BaGe2O4 (Cmmm), (0 1 0)-oriented surface / ML-DFT-r2SCAN / surface energy σ 0.47 J m⁻²
LiNiSb (F-43m), (110) surface / ML-DFT-r2SCAN / surface energy σ 0.86 J m⁻²
Os3ZrB2 (P6/mmm), (0001)-oriented surface / ML-DFT-r2SCAN / surface energy σ 2.97 J m⁻²
TaZr3C2 (Cmcm), (0 0 1)-oriented surface / ML-DFT-r2SCAN / surface energy σ 2.15 J m⁻²
SmK3Cl6 (P2_1/c), (0 1 0)-oriented surface / ML-DFT-r2SCAN / surface energy σ 0.21 J m⁻²
CuAl2O4 (I4/mmm), (0 0 1)-oriented surface / ML-DFT-r2SCAN / surface energy σ 1.01 J m⁻²
Ba2Cu3RuSi4 (C2), (11-1) surface / ML-DFT-r2SCAN / surface energy σ 0.85 J m⁻²
MgSi2O5 (Pnna), (1 0 1)-oriented surface / ML-DFT-r2SCAN / surface energy σ 1.18 J m⁻²
Ca2(O2)Br3 (C2/m), (001) surface / ML-r2SCAN+rVV10 / surface energy σ 0.15 J m⁻²
Cs2Ca2S3O12 (P2_13), (1 0 0)-oriented surface / ML-DFT-r2SCAN / surface energy σ 0.44 J m⁻²
Al2Ga2RhCu (P4mm), (1 0 3)-oriented surface / ML-DFT-r2SCAN / surface energy σ 1.21 J m⁻²
Ir2Rh2Zn (I4/mmm), (1 0 1)-oriented surface / ML-DFT-r2SCAN / surface energy σ 2.39 J m⁻²
Cu5Zn3Ti2Ta6 (C2/m), (1 0 -1)-oriented surface / ML-DFT-r2SCAN / surface energy σ 2.26 J m⁻²
Ni21Er2B6 (Fm-3m), (3 3 1)-oriented surface / ML-DFT-r2SCAN / surface energy σ 2.34 J m⁻²
Ti3F (R-3m), (11-23)-oriented surface / ML-DFT-PBEsol / surface energy σ 1.72 J m⁻²
NaBC2O6 (C2), (2 0 -1)-oriented surface / ML-DFT-r2SCAN / surface energy σ 0.41 J m⁻²